These calculated values have been blurred a little, so none is exact

With approximate DFT-HSE06, we obtain for the Ca_Al–Sc_Al center in aluminium nitride a (0/1+) defect level above the top of the valence band of 0.9 eV.

With approximate DFT-HSE06, we obtain for F on O's site next to a vacancy of O in alpha-Al2O3 [R-3c] (remark: F_O–v_O(-2) has rearranged away from the named sites) a (2-/1-) defect level above the top of the valence band of 7.93 eV.

Calculations on interstitial F in monoclinic HfO2 [P21/c] with approximate DFT-HSE06 (remark: F_i(+1) can rearrange into a lower defect; the host may rearrange around F_i(0); F_i can rearrange into a lower defect) yield a (0/1+) defect level above the top of the valence band of 0.35 eV.

With approximate DFT-HSE06, we obtain for Ge on La's site next to Zr on La's site in hexagonal La2O3 [P-3m1] (remark: Ge_La–Zr_La(0) has rearranged away from the named sites; the host may rearrange around Ge_La–Zr_La(0)) a (2-/0) defect level above the top of the valence band of 4.51 eV.

Calculations on P on C's site next to Si on C's site in C [Fd-3m] with approximate DFT-HSE06 yield a (1-/1+) defect level above the top of the valence band of 4.73 eV.

Calculations on Ga on Si's site next to interstitial Na in α-quartz SiO2 [P3221] with approximate DFT-HSE06 (remark: the host may rearrange around Ga_Si–Na_i(-2); Ga_Si–Na_i(-2) may not be converged; some electrons of Ga_Si–Na_i(-2) may be the host's own) yield a (2-/0) defect level above the top of the valence band of 7.1 eV.

Calculations on Hf on Zr's site next to La on Zr's site in monoclinic ZrO2 [P21/c] with approximate DFT-HSE06 (remark: the host may rearrange around Hf_Zr–La_Zr(+1)) yield a (1+/2+) defect level above the top of the valence band of 0.57 eV.

With approximate DFT-HSE06, we obtain for the Pd_Si–H_i center in elemental silicon a (1-/0) defect level above the top of the valence band of 1.03 eV.

With approximate DFT-HSE06, we obtain for the Ge_Ga–Li_Ga center in gallium(III) nitride a (0/1+) defect level above the top of the valence band of -0.09 eV.

With approximate DFT-HSE06, we obtain for Li_Be in wurtzite beryllia [No. 186] a (1-/0) defect level above the top of the valence band of 0.95 eV.

Calculations on the La_Zr–W_Hf center in monoclinic ordered Hf0.5Zr0.5O2 [No. 7] (ordered alloy structure) with approximate DFT-HSE06 (remark: some electrons of La_Zr–W_Hf(-5) may be the host's own; La_Zr–W_Hf(-5) may not be converged; La_Zr–W_Hf(-7) may not be converged; some electrons of La_Zr–W_Hf(-7) may be the host's own; the host may rearrange around La_Zr–W_Hf(-7)) yield a (7-/5-) defect level above the top of the valence band of 5.13 eV.

With approximate DFT-HSE06, we obtain for the Mg_Ti–Mg_Ti center in tetragonal strontium titanium oxide [No. 140] (remark: sensitive to the host's soft mode; the perfect host can distort, which the reference lacks; the host may rearrange around Mg_Ti–Mg_Ti(0); the host may rearrange around Mg_Ti–Mg_Ti(-2)) a (2-/0) defect level above the top of the valence band of 0.64 eV.

With approximate DFT-HSE06, we obtain for Si on As's site next to a vacancy of B in cubic BAs [F-43m] a (1-/0) defect level above the top of the valence band of 0.59 eV.

Calculations on the O_C–V_C center in 4H-carborundum with approximate DFT-HSE06 yield a (2+/4+) defect level above the top of the valence band of 0.01 eV.

With approximate DFT-HSE06, we obtain for Y on Ca's site next to interstitial F in CaF2 [Fm-3m] a (0/1+) defect level above the top of the valence band of 0.67 eV.

Calculations on the N_O–P_Si center in zircon-type ZrSiO4 with approximate DFT-HSE06 yield a (1+/2+) defect level above the top of the valence band of 1.36 eV.

With approximate DFT-HSE06, we obtain for Ti vacancy in anatase TiO2 [I41/amd] (remark: the host may rearrange around v_Ti(0)) a (4-/0) defect level above the top of the valence band of 1.29 eV.

With approximate DFT-HSE06, we obtain for the C_N–C_Si center in β-trisilicon tetranitride [No. 176] a (0/1+) defect level above the top of the valence band of 0.84 eV.

With approximate DFT-HSE06, we obtain for Y on Sn's site next to Y on Sn's site in α-SnO [P4/nmm] a (0/2+) defect level above the top of the valence band of 0.29 eV.

With approximate DFT-HSE06, we obtain for the F_S–Ti_Mo center in 2H-molybdenum(IV) sulfide a (1-/0) defect level above the top of the valence band of -0.29 eV.

Calculations on the Al_Ga–V_Ga center in monoclinic gallia with approximate DFT-HSE06 (remark: the host may rearrange around Al_Ga–v_Ga(-2); Al_Ga–v_Ga can rearrange into a lower defect) yield a (3-/2-) defect level above the top of the valence band of 2.18 eV.

Calculations on the F_O–Si_Y center in bixbyite yttrium(III) oxide with approximate DFT-HSE06 yield a (1-/0) defect level above the top of the valence band of 5.35 eV.

Calculations on the Mo_In–N_O center in bixbyite indium sesquioxide with approximate DFT-HSE06 (remark: the host may rearrange around Mo_In–N_O(+4)) yield a (2+/4+) defect level above the top of the valence band of 0.18 eV.

With approximate DFT-HSE06, we obtain for the Si_In–V_P center in indium(III) phosphide a (2+/3+) defect level above the top of the valence band of -0.21 eV.